At the ML-r²SCAN with HSE06 band edges level, a Hᵢ center in Y₆MoO₁₂ (R-3) (remark: further charges may be stable) shows an ε(+/0) − Ev of 2.79 eV.

According to ML-HSE06, a N_O center in Nb₂O₅ (C2/c) (remark: further charges may be stable) has an ε(+/0) − Ev of 1.66 eV.